Estimated by a model fitted to DFT

alpha-Al2O3 in R-3c, nearest-neighbor pair of In at an Al site and a B atom occupying an Al site / estimated HSE06 / defect-pair binding energy for B_Al(0) + In_Al(0) → B_Al–In_Al(0): 0.31 eV